Formula & Functional & Remark & Estimated band gap Eg including band-tail states [eV] \\
\hline
amorphous S44Al34Sr18Ti4 oxynitride with 34% N & ML-HSE & a learned potential made the glass & 3.6 \\